Predictions of a model fitted to DFT for real and hypothetical materials:

## Be₂ZnTe₃ (Pmn2₁, orthorhombic)
ML-r²SCAN results
hole effective mass: 0.5 m_0